Machine-learning estimates, not calculations

ML-predicted r2SCAN+rVV10 run on P63/mmc NiAs(10-10) on P-43n Ag3PO4(110) (remark: this method failed a lab check: work of separation) finished: work of separation per unit area = 1.15 J/m²
ML-predicted r2SCAN+rVV10 run on CuAu (101) on a Nb2O5 (100) (B-type pentoxide type) substrate (remark: this method failed a lab check: a work of adhesion's change between two substrates) finished: interface separation energy = 0.89 J/m²
ML-predicted r2SCAN+rVV10 run on tetragonal Ti5Se4 (110) with a hexagonal ScTe (10-11) overlayer finished: work of separation per unit area = 0.92 J/m²
ML-predicted r2SCAN+rVV10 run on orthorhombic Sr2In2O5 (100) with a tetragonal PrOI (001) overlayer finished: work of separation per unit area = 0.79 J/m²
ML-predicted r2SCAN+rVV10 run on cubic LaRu2 (111) with an antifluorite Rh2P (100) overlayer finished: work of separation per unit area = 3.5 J/m²
ML-predicted r2SCAN+rVV10 run on trigonal TiTe2 (0001) with a hexagonal YCu5 (0001) overlayer finished: work of separation per unit area = 1.47 J/m²
ML-predicted r2SCAN+rVV10 run on Fm-3m AcH2(111) on P63/mmc AuSn(0001) finished: work of separation per unit area = 2.66 J/m²
ML-predicted r2SCAN+rVV10 run on Sn (100) on a TaB (111) (CrB type) substrate (remark: this method has passed no lab check, and failed one on pairs that react) finished: interface separation energy = 2.31 J/m²
ML-predicted r2SCAN+rVV10 run on hexagonal Zn (0001) with a monoclinic Pt3Si (11-1) overlayer finished: work of separation per unit area = 2.48 J/m²
ML-predicted r2SCAN+rVV10 run on body-centered cubic V (110) with an orthorhombic Fe3Al2Si4 (010) overlayer finished: work of separation per unit area = 3.84 J/m²
ML-predicted r2SCAN+rVV10 run on cubic TaC (100) with a monoclinic MoTe2 (001) overlayer finished: work of separation per unit area = 0.96 J/m²
ML-predicted r2SCAN+rVV10 run on Fm-3m Pt(100) on Fm-3m InTe(111) finished: work of separation per unit area = 2.89 J/m²
ML-predicted r2SCAN+rVV10 run on zircon-type ThSiO4 (110) with a monoclinic HgCdO2 (100) overlayer finished: work of separation per unit area = 0.98 J/m²
ML-predicted r2SCAN+rVV10 run on B35 CoSn (0001) with a cubic PdCu3 (110) overlayer finished: work of separation per unit area = 3.15 J/m²
ML-predicted r2SCAN+rVV10 run on P63/mmc Tl(0001) on I41/amd YVO4(100) (remark: this method failed a lab check: work of separation) finished: work of separation per unit area = 0.48 J/m²
ML-predicted r2SCAN+rVV10 run on Sr (001) on a SrSnO3 (001) (orthorhombic perovskite type) substrate (remark: this method failed a lab check: a work of adhesion's change between two substrates) finished: interface separation energy = 2.4 J/m²
ML-predicted r2SCAN+rVV10 run on orthorhombic BaAg2 (112) with a L12 TmIn3 (110) overlayer finished: work of separation per unit area = 1.67 J/m²
ML-predicted r2SCAN+rVV10 run on cubic ZrRu (110) with a hexagonal Pt2Si3 (0001) overlayer finished: work of separation per unit area = 4.01 J/m²
ML-predicted r2SCAN+rVV10 run on Pm-3m YMg(110) on Pm-3m ErMg(110) finished: work of separation per unit area = 2.23 J/m²
ML-predicted r2SCAN+rVV10 run on Ca (001) on a LaB6 (111) (calcium hexaboride type) substrate (remark: this method has passed no lab check, and failed one on pairs that react) finished: interface separation energy = 1.43 J/m²
ML-predicted r2SCAN+rVV10 run on P6/mmm TaB2(10-11) on F-43m YPtSb(110) (remark: this method failed a lab check: work of separation) finished: work of separation per unit area = 1.94 J/m²
ML-predicted r2SCAN+rVV10 run on hexagonal AlN (10-10) with a trigonal MgI2 (01-11) overlayer finished: work of separation per unit area = 0.7 J/m²
ML-predicted r2SCAN+rVV10 run on tetragonal BaTe3 (100) with a face-centered cubic Rh (111) overlayer (remark: this method failed a lab check: work of separation) finished: work of separation per unit area = 2.12 J/m²
ML-predicted r2SCAN+rVV10 run on cubic perovskite RbGeI3 (110) with a B3 BeTe (110) overlayer finished: work of separation per unit area = 0.23 J/m²